{"formula": "NdY4Th4Rh2O", "sg": "P4/mmm", "xc": "ML-DFT-r2SCAN", "electronic density of states at the Fermi level N(E_F) [per eV per atom]": 0.95}
{"formula": "Zr5B2P", "sg": "I4/mcm", "xc": "ML-DFT-r2SCAN", "electronic density of states at the Fermi level N(E_F) [per eV per atom]": 0.79}
{"formula": "Mg3Ag7Ge4", "sg": "Imm2", "xc": "ML-DFT-r2SCAN", "electronic density of states at the Fermi level N(E_F) [per eV per atom]": 0.258}
{"formula": "Y2Fe3Nb", "sg": "P63/mmc", "xc": "ML-DFT-r2SCAN", "electronic density of states at the Fermi level N(E_F) [per eV per atom]": 0.713}
{"formula": "Ti2V2CrPd12Rh3", "sg": "Amm2", "xc": "ML-DFT-r2SCAN", "electronic density of states at the Fermi level N(E_F) [per eV per atom]": 0.695}
{"formula": "CePdAs2", "sg": "Pnma", "xc": "ML-DFT-r2SCAN", "electronic density of states at the Fermi level N(E_F) [per eV per atom]": 0.566}
{"formula": "ordered SrNi2Si0.5Ge1.5", "sg": "P-4m2", "xc": "ML-DFT-r2SCAN", "electronic density of states at the Fermi level N(E_F) [per eV per atom]": 0.554}
{"formula": "V4Ag2IN", "sg": "P63/mmc", "xc": "ML-DFT-r2SCAN", "electronic density of states at the Fermi level N(E_F) [per eV per atom]": 0.539}
{"formula": "HfZr2GaCu2Al3", "sg": "Amm2", "xc": "ML-DFT-r2SCAN", "electronic density of states at the Fermi level N(E_F) [per eV per atom]": 0.388}
{"formula": "Y3SbMn", "sg": "C2/m", "xc": "ML-DFT-r2SCAN", "electronic density of states at the Fermi level N(E_F) [per eV per atom]": 0.575}
{"formula": "YIn5Au6", "sg": "Immm", "xc": "ML-DFT-r2SCAN", "electronic density of states at the Fermi level N(E_F) [per eV per atom]": 0.362}
{"formula": "La4Mg3GaSi7Ni6", "sg": "P63/mmc", "xc": "ML-DFT-r2SCAN", "electronic density of states at the Fermi level N(E_F) [per eV per atom]": 0.435}
{"formula": "Zr3TiSb3", "sg": "Ima2", "xc": "ML-r2SCAN+rVV10", "electronic density of states at the Fermi level N(E_F) [per eV per atom]": 0.505}
{"formula": "Sc2Co3Ni", "sg": "R-3m", "xc": "ML-DFT-r2SCAN", "electronic density of states at the Fermi level N(E_F) [per eV per atom]": 0.508}
{"formula": "ordered LaIr2Sn1.5Ge0.5", "sg": "Pmm2", "xc": "ML-DFT-r2SCAN", "electronic density of states at the Fermi level N(E_F) [per eV per atom]": 0.536}
{"formula": "La3Ti2InGe3", "sg": "Immm", "xc": "ML-DFT-r2SCAN", "electronic density of states at the Fermi level N(E_F) [per eV per atom]": 0.415}
{"formula": "Sr2PtNiN2", "sg": "Pmmm", "xc": "ML-DFT-r2SCAN", "electronic density of states at the Fermi level N(E_F) [per eV per atom]": 0.296}
{"formula": "SrZrPd4Zn2", "sg": "P-6m2", "xc": "ML-DFT-r2SCAN", "electronic density of states at the Fermi level N(E_F) [per eV per atom]": 0.543}
{"formula": "La8Sc6Fe3RuAu5", "sg": "Cmmm", "xc": "ML-DFT-r2SCAN", "electronic density of states at the Fermi level N(E_F) [per eV per atom]": 0.84}
{"formula": "NbFe4Hf5", "sg": "P4/mmm", "xc": "ML-DFT-r2SCAN", "electronic density of states at the Fermi level N(E_F) [per eV per atom]": 0.450}
{"formula": "NiPd2Pt5", "sg": "I4/mmm", "xc": "ML-DFT-r2SCAN", "electronic density of states at the Fermi level N(E_F) [per eV per atom]": 1.11}
{"formula": "SrCo2In3", "sg": "Cmcm", "xc": "ML-DFT-r2SCAN", "electronic density of states at the Fermi level N(E_F) [per eV per atom]": 0.460}
{"formula": "Ti7Co2Si10W4", "sg": "P4/mmm", "xc": "ML-DFT-r2SCAN", "electronic density of states at the Fermi level N(E_F) [per eV per atom]": 0.502}
{"formula": "Ag3W2O8", "sg": "Cmce", "xc": "ML-DFT-r2SCAN", "electronic density of states at the Fermi level N(E_F) [per eV per atom]": 0.218}
{"formula": "Rh9IrBe2", "sg": "P4/mmm", "xc": "ML-DFT-r2SCAN", "electronic density of states at the Fermi level N(E_F) [per eV per atom]": 0.95}
{"formula": "CoPd6Zn", "sg": "C2/m", "xc": "ML-DFT-r2SCAN", "electronic density of states at the Fermi level N(E_F) [per eV per atom]": 0.74}
{"formula": "Ti4CrGe3", "sg": "I4/mcm", "xc": "ML-DFT-r2SCAN", "electronic density of states at the Fermi level N(E_F) [per eV per atom]": 0.545}
{"formula": "Li2La2Ge3Pt", "sg": "Pmm2", "xc": "ML-DFT-r2SCAN", "electronic density of states at the Fermi level N(E_F) [per eV per atom]": 0.331}
{"formula": "Ta9CrIr7Os", "sg": "Cmcm", "xc": "ML-DFT-r2SCAN", "electronic density of states at the Fermi level N(E_F) [per eV per atom]": 0.697}
{"formula": "Ca2CdCoRuW2", "sg": "P21/m", "xc": "ML-DFT-r2SCAN", "electronic density of states at the Fermi level N(E_F) [per eV per atom]": 0.555}
{"formula": "HfSe", "sg": "R-3m", "xc": "ML-DFT-r2SCAN", "electronic density of states at the Fermi level N(E_F) [per eV per atom]": 0.286}
{"formula": "TiCr2GaC2", "sg": "P63/mmc", "xc": "ML-DFT-r2SCAN", "electronic density of states at the Fermi level N(E_F) [per eV per atom]": 0.337}